YScWN4 (Pnma) by ML-DFT-r2SCAN => ε_elec from r2SCAN 6.74
Ti₃NiO₇ (Ama2) by ML-r2SCAN+U => electronic dielectric constant 6.06
Rb₄Na₂ZrZnSe₁₀ (P1) by ML-DFT-r2SCAN => ε_elec from r2SCAN 4.68
C6H2CdN2O4 (P21/c) by ML-DFT-r2SCAN => electronic dielectric constant 3.08
MgHgCd2Se4 (P42/n) by ML-DFT-r2SCAN => ε_elec from r2SCAN 5.95
indium fluoride (InF₃) (P6/mmm) by ML-DFT-r2SCAN => ε_elec from r2SCAN 2.05
Zn3Cu2As6O14 (Cm) by ML-r2SCANh => electronic dielectric constant 3.53
Al₂Te₅ (C2/m) by ML-DFT-HSE06 => electronic dielectric constant 9.9
InAl₃(BO₃)₄ (R32) by ML-DFT-r2SCAN => electronic dielectric constant 3.16
Ba₃SrCa₄Re₈O₂₄ (Pmm2) by ML-r2SCAN+rVV10 and HSE06 => electronic dielectric constant 6.13
CaHfV₅Sb₂O₁₄ (P2₁) by ML-HSE06, on the structure from r2SCAN+U => electronic dielectric constant 5.46
K₃CuS₂ (I4₁32) by ML-DFT-HSE06 => electronic dielectric constant 3.12
HgP2 (P21/c) by ML-DFT-HSE06 => electronic dielectric constant 11.7
P2S3 (P-1) by ML-DFT-HSE06 => electronic dielectric constant 4.95
AgPdO₂ (P2/m) by ML-DFT-HSE06 => electronic dielectric constant 8.6
AgMgInSe₃ (C222₁) by ML-DFT-r2SCAN => ε_elec from r2SCAN 6.22
Ba₃CrMo₂O₉ (R3m) by ML-DFT-HSE06 => electronic dielectric constant 6.01
Mn3WO8 (P-1) by ML-DFT-HSE06 => electronic dielectric constant 6.08
MgInGaS₄ (P2₁) by ML-r2SCAN and PBEsol+U => electronic dielectric constant 5.02
Al₄Ge₃Se₆S₆ (R3) by ML-DFT-r2SCAN => ε_elec from r2SCAN 5.64
Be₂SnGeP₈ (Fdd2) by ML-r2SCANh => electronic dielectric constant 11.1
CeSc3(AlO3)4 (R32) by ML-DFT-HSE06 => electronic dielectric constant 3.74
TlAlTe₂ (I-42d) by ML-DFT-r2SCAN => ε_elec from r2SCAN 8.8
Rb3Sb4OCl6F7 (P1) by ML-DFT-HSE06 => electronic dielectric constant 2.76